# Machine-learning estimates for real and hypothetical materials

Calculations on Zr12Cu6Ni24B3P22 [Cm] with ML-DFT (r2SCAN) (remark: probably metallic, and in good metals electrons carry most of the heat) yield a minimum lattice contribution to the thermal conductivity of 1.37 W/(m K).

Calculations on Sc6Al2C [Fm-3m] with ML-DFT (r2SCAN) (remark: probably metallic, and in good metals electrons carry most of the heat) yield a minimum lattice contribution to the thermal conductivity of 1.19 W/(m K).